interface of LaLu0.5Al0.5O3 with SrSnO3, coherently strained to (001)-oriented K0.5Ag0.5Ta0.5Nb0.5O3
functional: an ML model of a dielectric-dependent hybrid with spin–orbit coupling
remark: this method failed a lab check
VBM of the first layer relative to the second layer: 1.0 eV

trigonal MgI2 (0001)/orthorhombic BaCu2Se2 (100) interface
functional: ML-r2SCAN+rVV10
remark: this method failed a lab check
separation work: 0.3 J/m2

Ti2Ga3Ge5 in P2_1
functional: ML-r²SCAN
estimated electronic band gap: 0.0 eV

Ca2SnGeN4 in Pmn2_1
functional: ML-HSE06 with spin-orbit coupling where it matters, averaged at 300 K, over all directions
HSE06 mean hole effective mass mh*: 2.0 m_e

Fm-3m ErSb(100) on P-3m1 Pd3P2S8(0001)
functional: ML-r2SCAN+rVV10 with HSE06 band edges
remark: this method failed a lab check; 4f levels left out
φBn: 0.3 eV

Fm-3m PtIn2(111) on Cmmm BiTi8O7(010)
functional: ML-r2SCAN+rVV10
remark: this method failed a lab check
separation work: 1.3 J/m2

crystalline Hf3WN4 on amorphous ZrO2
functional: ML-r²SCAN
remark: a learned potential made the glass
ideal work of separation with unrelaxed surfaces: 1.5 J/m2

interface of LaLu0.25Al0.75O3 with BaTi0.5Sn0.5O3, coherently strained to (001)-oriented Ba0.5Pb0.5Sn0.5Ti0.5O3
functional: an ML model of a dielectric-dependent hybrid with spin–orbit coupling
remark: this method failed a lab check
VBM of the first layer relative to the second layer: 0.5 eV

Sr3La4O9 in R3
functional: ML-r²SCAN
hole effective mass mp*: 4 m_e

Cs2Ta2Al3CrGe2S16 in P-1
functional: ML-r2SCAN+rVV10, quasi-harmonic to first order
r²SCAN orientation-averaged coefficient of linear thermal expansion at room temperature: 18 ×10⁻⁶ K⁻¹

Tm2O2Te in C2/c
functional: ML-r²SCAN
K0: 94 GPa

monoclinic V2Se9 (110)/rhombohedral RbNdSe2 (10-14) interface
functional: ML-r2SCAN+rVV10
remark: this method failed a lab check
separation work: 0.4 J/m2

Ca2HfTiO6 in Pc, (100) surface
functional: ML-r2SCAN+rVV10
γ_surf: 1.5 J/m2

amorphous Ge11As6Se65Te18
functional: ML-r2SCAN with HSE06's shift
remark: a learned potential made the glass; this method failed a lab check
estimated Tauc gap: 1.2 eV

SrFe2GaGe in Cc
functional: ML-r²SCAN
heat of formation: -0.2 eV per atom

a-Te74Se22Sb4
functional: ML-r2SCAN+rVV10
remark: a learned potential made the glass
Young's modulus of elasticity: 18 GPa

Pr2(HPO3)3·H2O in P2_1/c, substitutional N on the O site (N_{O})
functional: ML-r2SCAN with HSE06 band edges
remark: further charges may be stable; 4f levels left out
(+/0) thermodynamic transition level above the valence band edge: 2.3 eV

Ca2CuScO4 in P4/mmm
functional: ML-r2SCAN+U+rVV10
K0: 124 GPa

CrWSiO8 in C222_1, (100) face
functional: ML-r²SCAN
γ_surf: 0.5 J/m2

GaCrSiO5 in Pnma
functional: ML-r2SCAN, with HSE06's ε∞
ε(0): 8

Fm-3m TaN(100) on Cc Cu2SiS3(010)
functional: ML-r2SCAN+rVV10 with HSE06 band edges
remark: this method failed a lab check
φBn: 1.5 eV

amorphous Si42As11Te47
functional: an ML model of a learned potential
ρ: 4.2 g cm⁻³

Gd2TeO6 in P2_12_12_1, (010) face, from the bulk band edges
functional: ML-HSE
VBM depth below vacuum: 7.7 eV

Nb2Mo2C3 in I4/mmm
functional: ML-GGA-PBEsol
elastic shear modulus: 166 GPa

TiAl (101)–Pb-terminated PbTiO3 (100) interface
functional: ML-r2SCAN+rVV10 with HSE06 band edges
φBn: 0.6 eV

HfAlSi in Cmcm, (150) face
functional: ML-r²SCAN
γ_surf: 1.6 J/m2

1L-phosphorene/ZrTe2 interface
functional: ML-r2SCAN+rVV10 with HSE06 band edges
remark: this method failed a lab check
φBn: 1.1 eV

La2Pt3Sn5 in P-62m
functional: ML-r²SCAN
heat of formation: -0.8 eV per atom

RbCs2AsO4 in Cm
functional: ML-r²SCAN
direction-averaged phonon thermal conductivity of the isotopically pure crystal at room temperature from the Boltzmann transport equation with r2SCAN: 0.6 W/mK

tetragonal BaTiO3 (110) covered by cubic CaTe (100), coincidence cell 2
functional: ML-r2SCAN+rVV10 with HSE06 band edges
VBM of the film relative to the substrate: 2.9 eV

Sc2S3 in C2/m, substitutional P on the S site (P_{S})
functional: ML-HSE
remark: further charges may be stable
(+/0) thermodynamic transition level above the valence band edge: 0.5 eV

Ag6SiAl5 in C2/m
functional: ML-r²SCAN
free-carrier plasma frequency: 6.6 eV